HgMgSeS [I212121, orthorhombic], (001) slab
functional: ML-r2SCAN meta-GGA
ionization potential: 6.25 eV

tetragonal Mo5Si3(110) on a rhombohedral BaSiF6(10-10) substrate
functional: ML-r²SCAN+rVV10 with HSE06 band edges
remark: this method failed a lab check
n-type Schottky barrier height: 3.60 eV

Al(001)/AlF3(10−10) interface
functional: ML-r²SCAN+rVV10
remark: this method failed a lab check
interfacial cleavage energy: 0.19 J m-2

SnS monolayer supported on 1T-TaSe2
functional: ML-r²SCAN+rVV10 with HSE06 band edges
remark: this method failed a lab check
n-type Schottky barrier height: 1.73 eV

Na3ScPu2S6 [P4/mbm]
functional: ML-HSE06 hybrid DFT
estimated band gap Eg: 2.20 eV

InGaP2(001) contacted by ZrVSi
functional: ML-r2SCAN meta-GGA
specific interface energy γi: -0.38 J m-2

amorphous Si54Sr46 oxynitride with 28% N
functional: ML-r2SCAN meta-GGA
remark: a learned potential made the glass
estimated Eg including tail states: 3.09 eV

Ca2Cr2O7 (calcium chromium oxide) [P-1, triclinic], (001) slab, from the bulk band edges
functional: ML-HSE06 hybrid DFT
ionization potential: 6.34 eV

PdPt6Cu [Fm-3m], (311) surface
functional: ML-r2SCAN meta-GGA
r²SCAN adsorption energy of S: -2.15 eV

Y6MnAs2 (yttrium manganese arsenide) [P-62m, hexagonal]
functional: ML-r²SCAN+rVV10
E_f: -0.76 eV atom⁻¹

BaLuIO6 [P312, trigonal], F on the O site
functional: ML-r²SCAN with HSE06 band edges
remark: further charges may be stable
(0/1+) CTL above the VBM: 2.63 eV

Sr3W2O7 (strontium tungsten oxide) [I4/mmm, tetragonal]
functional: ML-r2SCAN meta-GGA
E_f: -2.66 eV atom⁻¹